Machine-learning estimates, not calculations

compound & symmetry & case & functional & remark & result \\
\hline
alpha-quartz SiO2 & P3221 & one H atom in an interstitial position in the first coordination shell of Li at an interstitial site & ML-HSE06 & shallow levels aren't counted & position of the +2/0 level above the VBM 3.59 eV \\
anatase (TiO2) & - & Si_Ti substitutional defect and F occupying one O site side by side & ML-HSE06 & shallow levels aren't counted & position of the +2/+1 level above the VBM 0.56 eV \\
zinc-blende AlAs & - & single Al vacancy paired with a single Mo atom replacing Al at nearest-neighbour distance & surrogate HSE06 & shallow levels aren't counted & transition level above valence band (-1/-2) 1.35 eV \\
3C-SiC & F-43m & P on Si's site next to S on C's site & ML-HSE06 & shallow levels aren't counted & +3/+2 ionization level above the VBM 1.56 eV \\
wurtzite GaN & P63mc & In replacing a Ga atom paired with Sr substituting for Ga & ML-predicted HSE06 & shallow levels aren't counted & transition level for +1/0 relative to the VBM 0.27 eV \\
monoclinic HfO2 & - & nearest-neighbor pair of O on the Hf site and As substituting for Hf & ML-estimated HSE06 & shallow levels aren't counted & ε(-5/-7) − E_V 5.38 eV \\
monoclinic Ga2O3 & - & vacancy left by a missing Ga atom in the first coordination shell of O at an interstitial site & ML-HSE06 & shallow levels aren't counted & thermodynamic charge transition level (+1/0) from the valence band 1.58 eV \\
zinc-blende ZnS & F-43m & 1NN complex of a single As atom replacing S with Fe occupying one Zn site & ML-HSE06 & shallow levels aren't counted & transition level above valence band (0/-1) 1.38 eV \\
zinc-blende SiGe & F-43m & one Ni atom in place of a host Ge atom with the C_Si substitutional defect as its nearest neighbour, an ordered alloy & ML-estimated HSE06 & shallow levels aren't counted & E(0/-1) − E_VBM 0.54 eV \\
alpha-Al2O3 & - & P_O-Ni_i pair & ML-predicted HSE06 & shallow levels aren't counted & ε(+1/0) above the valence band maximum 3.74 eV \\
h-BN & P63/mmc & Mg on B's site next to interstitial C & ML-predicted HSE06 & shallow levels aren't counted & -2/-3 level relative to the VBM 5.09 eV \\
2H-WSe2 & - & K_i interstitial beside Re substituting for W & ML-HSE06 & shallow levels aren't counted & thermodynamic charge transition level (+1/0) from the valence band 0.97 eV \\
silicon & - & Cl_Si substitution paired with Pd in place of one Si atom & ML-HSE06 & shallow levels aren't counted & thermodynamic charge transition level (+1/0) from the valence band 0.85 eV \\
β-Si3N4 & - & nearest-neighbour pair of an interstitial Si atom and one H atom in an interstitial position & ML-predicted HSE06 & shallow levels aren't counted & 0/-1 level relative to the VBM 4.17 eV \\
monoclinic ZrO2 & P21/c & In_Zr-Ni_Zr complex & ML-HSE06 & shallow levels aren't counted & ε(-3/-4) − E_V 5.18 eV \\
zircon (ZrSiO4) & - & Ba substituting for Zr next to Y in place of one Si atom & ML-HSE06 & shallow levels aren't counted & thermodynamic charge transition level (+1/0) from the valence band 0.83 eV \\
zinc-blende ZnSe & F-43m & Mn at an interstitial site as a nearest neighbour of the Li_i defect & surrogate HSE06 & shallow levels aren't counted & ε(+3/+2) referenced to the valence band edge 0.24 eV \\
2H-WS2 & P63/mmc & complex of a single Mn interstitial and Br on the S sublattice at nearest-neighbour separation & surrogate HSE06 & shallow levels aren't counted & transition level above valence band (+2/+1) 0.77 eV \\
bixbyite Y2O3 & - & nearest-neighbour configuration of the Be_Y substitutional defect and the Be-on-Y substitution & ML-predicted HSE06 & shallow levels aren't counted & E(+1/0) − E_VBM 1.21 eV \\
cubic Sc2O3 & Ia-3 & N_O-Sb_Sc pair & estimated HSE06 & shallow levels aren't counted & thermodynamic charge transition level (+1/-1) from the valence band 3.97 eV \\
HfZrO4 & Pc & C on Hf's site next to W on Hf's site, an ordered alloy & surrogate HSE06 & shallow levels aren't counted & transition level for -5/-6 relative to the VBM 5.37 eV \\
zincite (ZnO) & - & Ag on Zn's site next to Ti on Zn's site & ML-predicted HSE06 & shallow levels aren't counted & transition level above valence band (+2/+1) 0.32 eV \\
diamond & - & Li_C-Si_C pair & surrogate HSE06 & shallow levels aren't counted & -2/-3 ionization level above the VBM 5.23 eV \\
2H-AlN & - & Cl_i interstitial beside magnesium in place of one aluminum atom & ML-HSE06 & shallow levels aren't counted & E(0/-1) − E_VBM 3.74 eV \\